formula & space group & theory & predicted band gap [eV] \\
\hline
YZrCo$_{6}$B$_{4}$ & Pmmm, No. 47 & ML-DFT (r2SCAN) & 0.00 \\
Ir3ZnB2 & Pmma, No. 51 & ML-DFT (r2SCAN) & 0.00 \\